{"formula": "Mg2Co3Si", "sg": "R-3m", "xc": "ML-DFT (r2SCAN)", "predicted band gap E_g [eV]": 0.00}
{"formula": "amorphous SiO2–HfO2 dielectric stack incorporating a layer of Eu–Ti–O with cation fractions of 50% Eu and 50% Ti", "xc": "ML-DFT (r2SCAN)", "remark": "a learned potential made the glass; this method failed a lab check; the HfO2 is largely crystalline", "gate threshold voltage shift [V]": -0.224}